Surrogate-model predictions

Within ML-r²SCAN+rVV10, a film of orthorhombic CaPtO3 (110) on cubic lead fluoride (110) is found to have a work of separation W_sep of 1.2 J/m².

iridium (001)/cadmium fluoride (111) was studied in ML-r²SCAN+rVV10 (remark: this method failed a lab check: a work of adhesion's change between two substrates), where its work of separation W_sep equals 0.9 J/m².

Within ML-r²SCAN+rVV10, Pt(111) on Ta-ended Ta2N(10−11) (ε-Fe2N structure) (remark: this method has passed no lab check, and failed one on pairs that react) is found to have a work of separation W_sep of 5.7 J/m².

Fm-3m Pt(100) on P4/mmm MnIr(112) was studied in ML-r²SCAN+rVV10, where its work of separation W_sep equals 4.8 J/m².

Within ML-r²SCAN+rVV10, a film of cubic trinickel silicide (100) on cubic NdMg2 (110) is found to have a work of separation W_sep of 3.4 J/m².

Within ML-r²SCAN+rVV10, a film of rhombohedral HgIn (01-12) on cubic ErMg (110) is found to have a work of separation W_sep of 2.2 J/m².

Within ML-r²SCAN+rVV10, Pnma LaYO3(110) on R-3m B6P(01-12) is found to have a work of separation W_sep of 1.9 J/m².

Within ML-r²SCAN+rVV10, a film of cubic hafnium carbide (100) on hexagonal Nb3Se4 (10-10) is found to have a work of separation W_sep of 1.6 J/m².

Within ML-r²SCAN+rVV10, a film of cubic platinum (111) on tetragonal manganese(II) fluoride (100) (remark: this method failed a lab check: work of separation) is found to have a work of separation W_sep of 0.6 J/m².

a film of cubic rhodium (111) on orthorhombic TcP3 (100) was studied in ML-r²SCAN+rVV10 (remark: this method failed a lab check: work of separation), where its work of separation W_sep equals 3.7 J/m².

Within ML-r²SCAN+rVV10, a film of trigonal hafnium ditelluride (0001) on cubic sodium bromide (110) (remark: this method failed a lab check: work of separation) is found to have a work of separation W_sep of 0.2 J/m².

Fd-3m LaRu2(100) on Pm-3m BaNbO3(100) was studied in ML-r²SCAN+rVV10, where its work of separation W_sep equals 2.2 J/m².

C2/m Nb2Se(001) on R-3m LiPb(11-20) was studied in ML-r²SCAN+rVV10, where its work of separation W_sep equals 0.8 J/m².

Within ML-r²SCAN+rVV10, P4132 Nb3Al2C(110) on Pca21 ZrO2(110) (remark: this method failed a lab check: work of separation) is found to have a work of separation W_sep of 2.4 J/m².

Within ML-r²SCAN+rVV10, Pm-3m YB6(110) on P63/mmc AgAlO2(10-10) (remark: this method failed a lab check: work of separation) is found to have a work of separation W_sep of 2.1 J/m².

Within ML-r²SCAN+rVV10, Ba(110) on BaF2(110) (fluorite structure) (remark: this method failed a lab check: a work of adhesion's change between two substrates) is found to have a work of separation W_sep of 0.5 J/m².

Within ML-r²SCAN+rVV10, a film of tetragonal Ta2Se (001) on hexagonal tantalum disulfide (0001) is found to have a work of separation W_sep of 0.5 J/m².

Within ML-r²SCAN+rVV10, a film of tetragonal ruthenium dioxide (101) on hexagonal AuSn (10-10) is found to have a work of separation W_sep of 1.4 J/m².

Within ML-r²SCAN+rVV10, a film of tetragonal TaMoN (001) on tetragonal Rb2HgO2 (001) (remark: this method failed a lab check: work of separation) is found to have a work of separation W_sep of 0.3 J/m².

P21/c Ca3WO6(001) on P63mc InN(10-10) was studied in ML-r²SCAN+rVV10, where its work of separation W_sep equals 1.5 J/m².

a film of tungsten (100) [Pm-3n] on cubic calcium pyrotantalate (100) was studied in ML-r²SCAN+rVV10 (remark: this method failed a lab check: work of separation), where its work of separation W_sep equals 2.3 J/m².

Within ML-r²SCAN+rVV10, F-43m ScAuSn(100) on R-3m CuGaO2(01-12) is found to have a work of separation W_sep of 1.2 J/m².

a film of cubic tantalum (100) on cubic potassium auride oxide (100) was studied in ML-r²SCAN+rVV10 (remark: this method failed a lab check: work of separation), where its work of separation W_sep equals 1 J/m².

Within ML-r²SCAN+rVV10, a film of cubic mercuric fluoride (111) on trigonal BaMg2P2 (0001) is found to have a work of separation W_sep of 1.8 J/m².

Within ML-r²SCAN+rVV10, a film of tungsten (110) [Pm-3n] on tetragonal La2BiO2 (101) is found to have a work of separation W_sep of 2.7 J/m².

Fm-3m Rh2P(100) on P-4m2 Si3Ge(110) [diamond structure (100)] was studied in ML-r²SCAN+rVV10 (remark: this method failed a lab check: work of separation), where its work of separation W_sep equals 4.3 J/m².

a film of orthorhombic lanthanum indate (100) on orthorhombic bismuth indate (100) was studied in ML-r²SCAN+rVV10, where its work of separation W_sep equals 2.5 J/m².

Within ML-r²SCAN+rVV10, a film of cubic SrMg (110) on rhombohedral KNdS2 (0001) (remark: this method failed a lab check: work of separation) is found to have a work of separation W_sep of 0.2 J/m².

a film of rhombohedral boron (01-12) on orthorhombic Ba2ZnSb2 (010) was studied in ML-r²SCAN+rVV10, where its work of separation W_sep equals 1.4 J/m².

a film of trigonal zirconium ditelluride (0001) on hexagonal Mo2GaC (0001) was studied in ML-r²SCAN+rVV10, where its work of separation W_sep equals 1.8 J/m².

Within ML-r²SCAN+rVV10, a film of rhombohedral BiAlO3 (11-20) on cubic magnesium scandium sulfide (110) is found to have a work of separation W_sep of 1.5 J/m².

Within ML-r²SCAN+rVV10, a film of hexagonal Zr5Al3C (10-10) on tetragonal barium calcium tungstate (001) (remark: this method failed a lab check: work of separation) is found to have a work of separation W_sep of 1.5 J/m².